Estimates for ideal, clean interfaces

ML-predicted r2SCAN+rVV10 gives Ir(001) on SnO2(101) (rutile structure) (remark: this method failed a lab check: a work of adhesion's change between two substrates) an interfacial work of separation of 2.35 J/m^2. ML-predicted r2SCAN+rVV10 predicts that the V$_{3}$Sb(110)/NbP(103) interface has an interfacial work of separation of 4.64 J/m^2. ML-predicted r2SCAN+rVV10 gives the Nb$_{2}$O$_{5}$(111) (B-type pentoxide structure)–Ti(0001) interface (remark: this method failed a lab check: a work of adhesion's change between two substrates) an interfacial work of separation of 3.82 J/m^2. ML-predicted r2SCAN+rVV10 predicts that the NdCd(111)/Mo$_{5}$Si$_{3}$(101) interface has an interfacial work of separation of 3.08 J/m^2. ML-predicted r2SCAN+rVV10 predicts that the NiAs(10$\bar{1}$0)/MgSe(100) interface (remark: this method failed a lab check: work of separation) has an interfacial work of separation of 0.4 J/m^2. ML-predicted r2SCAN+rVV10 predicts that the LiPd(10$\bar{1}$0)/Mo$_{2}$B(001) interface has an interfacial work of separation of 3.8 J/m^2. ML-predicted r2SCAN+rVV10 gives Pbcn V2C(110) on Cmcm TaB(010) an interfacial work of separation of 5.34 J/m^2. ML-predicted r2SCAN+rVV10 predicts that the SrCO$_{3}$(001)/Ba$_{3}$MgNb$_{2}$O$_{9}$(0001) interface has an interfacial work of separation of 1.64 J/m^2. ML-predicted r2SCAN+rVV10 gives the YCu$_{5}$(10$\bar{1}$0)/Al(100) interface an interfacial work of separation of 2.68 J/m^2. ML-predicted r2SCAN+rVV10 gives the Ru(10$\bar{1}$0)/DyNiSb(100) interface (remark: this method failed a lab check: work of separation) an interfacial work of separation of 3.38 J/m^2. ML-predicted r2SCAN+rVV10 gives the HoMg(110)/TiSi$_{2}$(021) (Cmcm) interface an interfacial work of separation of 2.69 J/m^2. ML-predicted r2SCAN+rVV10 predicts that P4/mbm KAlF4(001) on Pca21 HfO2(100) has an interfacial work of separation of 0.29 J/m^2. ML-predicted r2SCAN+rVV10 gives the NiB(111)/CuMnAs(100) interface an interfacial work of separation of 2.51 J/m^2. ML-predicted r2SCAN+rVV10 gives Pm-3m YAg(110) on I41/amd CaCrO4(110) (remark: this method failed a lab check: work of separation) an interfacial work of separation of 2.16 J/m^2. ML-predicted r2SCAN+rVV10 predicts that P4/mmm NbIr(100) on P-6m2 WN(0001) has an interfacial work of separation of 6.09 J/m^2. ML-predicted r2SCAN+rVV10 gives the Ca$_{3}$WO$_{6}$(10$\bar{1}$)/GaAs(110) interface an interfacial work of separation of 1.23 J/m^2.